Neither calculated nor measured, every value below is a machine-learned model's estimate of what the named method would find. Some random noise has been added.

Using estimated r²SCAN+rVV10, we find that the relaxed work of separation for an overlayer of Ru(0001) on zircon-type YVO4(110) with nitrogen at 0.12 monolayer coverage at the buried interface (remark: this method failed a lab check: a work of adhesion's change between two substrates) is 1.2 J/m2.
The estimated DFT-r2SCAN data give the bulk-to-interface segregation energy for sulfur occupying one Ge site at the a-SiO2/Ge(100) interface (remark: an idealized interface; a learned potential made the glass) as -1.6 eV.
The predicted interface segregation energy for the tellurium-on-Si substitution located at the Si(111)/NiGe (MnP type) boundary (remark: an idealized interface), using estimated DFT-r2SCAN, is -1.1 eV.
In this work, the solute segregation energy (energy with the dopant at its preferred interface site less that with it in the semiconductor) for a single oxygen interstitial sitting between the Mo3Ge (A15) film and the Ge(111) surface (remark: an idealized interface) at the estimated DFT-r2SCAN level is -0.4 eV.
The predicted interfacial segregation energy (energy at the preferred interface site, taking the semiconductor interior as zero) for sulfur on the Si sublattice at the interface of Si(100) with an overlayer of YGa6 (remark: an idealized interface), using estimated DFT-r2SCAN, is about -2.5 eV.
In the case of C on Hf's site next to interstitial Zn in HfSiO4 (I41/amd), the binding energy (positive if they attract) (between neutral defects) from estimated DFT-HSE06 is 4.03 eV.
Checked the estimated DFT-r2SCAN segregation energy (minimum dopant energy over interface sites minus its energy within the semiconductor) for substitutional nitrogen on the Si site located at the Si(111)/PdGa boundary (remark: an idealized interface) and got -2.6 eV.
Result for the complex formed by the O vacancy and Fe at an interstitial site in bixbyite In₂O₃ (Ia-3, #206), estimated DFT-HSE06 level, binding energy (positive if they attract) (between neutral defects): 0.8 eV.
Property: interfacial work of separation; system: the interface between Tl(0001) and Ti-terminated 211 MAX-type Ti2AlN(0001) containing 5.0 silicon atoms per square nanometre (remark: this method has passed no lab check, and failed one on pairs that react); estimated r²SCAN+rVV10 value: 1.4 J/m2.
Estimated DFT-r2SCAN bulk-to-interface transfer energy (dopant energy at the best interface site minus that in the semiconductor) for the TiSi/Ge(111) heterointerface hosting interstitial ruthenium (remark: an idealized interface): about -2.1 eV.
System: a layer of CuPd(110) on a substrate of fluorite-type PbF2(111) with titanium at an areal density of 11.6 nm^-2 sandwiched between them (remark: this method failed a lab check: a work of adhesion's change between two substrates); functional: estimated r²SCAN+rVV10; relaxed film-substrate work of separation: 2.3 J/m2.
System: an interface holding oxygen at 12.3 atoms per nm² between Pt(111) and Ga-terminated 211 MAX-type Ti2GaC(0001) (remark: not checked against measurements); functional: estimated DFT-r2SCAN; relaxed work of separation (cost per unit area of detaching the film, with the impurity on the more favourable face): about 0.74 J/m2.
For chlorine at an interstitial site at the interface of NbSi2 on SiGe(110) (remark: an idealized interface), the estimated DFT-r2SCAN interface segregation energy (referenced to the dopant inside the semiconductor, negative if the best interface site attracts it) is about -3.4 eV.
